None of the values below was calculated or measured; each is a machine-learned estimate of what the named method would yield. Some random noise has been added.

According to estimated r2SCAN, the relaxed work of separation for a film of Pb(111) on AlF3(01-12) (rhombohedral trifluoride type) with an amount of Ti equivalent to 0.56 ML at the interface (remark: not checked against measurements) equals about 0.04 J/m2.
For a system consisting of an interface holding N at 0.57 monolayer coverage between Pt(001) and Pd2Si(11-21) (Fe2P type) (remark: not checked against measurements), the estimated r2SCAN interfacial work of separation is 1.7 J/m2.
The relaxed separation energy per unit area for an interface holding 0.33 ML of Al between Rh(111) and CoSi(001) (FeSi type) (remark: not checked against measurements), according to estimated r2SCAN, is 2.7 J/m2.
Estimated r2SCAN+rVV10 puts the relaxed adhesion energy (work per area to split the interface, minimized over which surface keeps the impurity) for the Cu(111)/LaScO3(100) (orthorhombic perovskite type) interface after the addition of 8.0 N atoms per square nanometre (remark: this method failed a lab check: a work of adhesion's change between two substrates) at 0.39 J/m2.
